In place of calculations or measurements, all entries below give a machine-learned model's estimate of what the named method would yield. Some random noise has been added.

The solute segregation energy (energy with the dopant at its preferred interface site less that with it in the semiconductor) obtained with ML-predicted r2SCAN for Pd on Ge(001) with the H_i defect at the interface (remark: an idealized interface) is about -0.9 eV.
The ML-predicted r2SCAN data give the segregation energy (minimum dopant energy over interface sites minus its energy within the semiconductor) for one O atom in an interstitial position where LaIr₂ (relaxed from COD 2310884) meets SiGe(001) (remark: an idealized interface) as about -2.8 eV.
Going by ML-predicted r2SCAN, the segregation energy per atom (most stable interface position minus a position inside the semiconductor) for TiSb on Si(001) with a single Cu interstitial at the interface (remark: an idealized interface) should be about -1.2 eV.
The ML-predicted r2SCAN data give the dopant segregation energy (best interface site relative to the semiconductor interior, negative if the interface is preferred) for Be at a site normally held by Si at the SiGe(110) face beneath a layer of Li (remark: an idealized interface) as -1.0 eV.
